Output of a DFT surrogate for known or invented materials (not calculations).

formula & symmetry & case & method & remark & result \\
\hline
Ba$_{2}$SrWO$_{6}$ & I4/m & substitutional La impurity at the Sr site, at the allowed chemical potentials that minimize its formation energy & ML-r²SCAN with HSE06 band edges & further charges may be stable & defect formation energy E^f for a mid-gap Fermi level -1.6 eV \\
Sc$_{14}$In$_{14}$Ag$_{7}$MoW$_{4}$ & C2/m & - & ML-DFT (r2SCAN) & - & free-carrier plasma frequency 2.0 eV \\
Sc$_{2}$MgPd$_{4}$Sn (10-11) & R-3m & - & ML-RPBE & - & DFT-RPBE COOH adsorption energy -1.2 eV \\
melt-quenched amorphous Ge$_{21}$Si$_{23}$Te$_{56}$ & - & - & ML-r²SCAN+D3 & a learned potential made the glass & formation energy per atom 0.1 eV/atom \\
TaNi2Ir & R-3m & - & ML-DFT (r2SCAN) & - & shear modulus G 113 GPa \\
PbGe$_{2}$O$_{4}$ & Amm2 & - & ML-r²SCAN and r²SCAN+rVV10 & - & high-frequency dielectric constant ε$_{∞}$ 4.7 \\
melt-quenched amorphous 54.3TeO$_{2}$·30.1TiO$_{2}$·11.6Bi$_{2}$O$_{3}$·4Al$_{2}$O$_{3}$ & - & - & ML-r²SCAN+rVV10 & a learned potential made the glass & mass per unit volume 5.7 g/cc \\
LiAlTiO$_{4}$ & P4$_{1}$22 & - & ML-hybrid DFT (HSE06) & - & predicted bandgap energy 5.1 eV \\
antifluorite-type Na$_{2}$O(111)/Rh(001) interface & - & - & ML-r²SCAN+rVV10 with HSE06 band edges & - & Schottky barrier Φ$_{n}$ 2.5 eV \\
SrTiO$_{3}$(110) (Pm-3m)/NbTe$_{2}$(20-1) (C2/m) interface & - & - & ML-r²SCAN+rVV10 & this method failed a lab check & ideal work of separation (W$_{sep}$) 0.3 J/m2 \\
Y$_{4}$Rh$_{2}$Ga & R-3m & - & ML-DFT (r2SCAN) & - & intrinsic resistivity at 300 K 44 micro-ohm cm \\
melt-quenched amorphous La$_{0.77}$Lu$_{0.23}$O$_{0.879}$N$_{0.414}$ & - & - & ML-r²SCAN+rVV10 & a learned potential made the glass & mass per unit volume 6.7 g/cc \\
Fd-3m ScNi2(111) on Pm-3m NbIr3(110) & - & - & ML-r²SCAN+rVV10 & this method failed a lab check & ideal work of separation (W$_{sep}$) 5.2 J/m2 \\
CsNiF3 & P-4m2 & at 300 K & ML-r²SCAN+U & - & lattice contribution to thermal conductivity in the isotopically pure limit 2.6 W/(m K) \\
Ga2Mo3O12 & Pbcn & (010) surface, from the bulk band edges & ML-DFT (r2SCAN) & - & IP 10.3 eV \\
Fm3̄m K₂PtCl₆ (110)/Fm3̄m PbSe (111) interface & - & - & ML-r²SCAN+rVV10 & this method failed a lab check & ideal work of separation (W$_{sep}$) 0.2 J/m2 \\